Rough figures, taken from calculations and perturbed at random

Calculations on a Sr–Si defect pair (Sr_Hf–Si_Hf) in HfO₂ (Pca2₁) with approximate HSE06 hybrid DFT (remark: the host may rearrange around Si_Hf–Sr_Hf(0)) yield a transition level above valence band (0/-2) of 1.64 eV.
With approximate HSE06 hybrid DFT, we obtain for an O–Be defect pair (Oᵢ–Be_Si) in 4H-SiC (remark: Be_Si–O_i can rearrange into a lower defect) a binding energy (positive if they attract) (Fermi level at the valence band's top) of 2.91 eV.